These calculated values have been blurred a little, so none is exact

crystal; symmetry; case; method; remark; energy of the -3/-5 transition above the valence band top [eV]
HfZrO4; Pc; Sr substituting for Hf next to W in place of one Hf atom, an ordered alloy; approximate HSE06; "some electrons of Sr_Hf–W_Hf(-5) may be the host's own; Sr_Hf–W_Hf(-5) may not be converged"; 5.14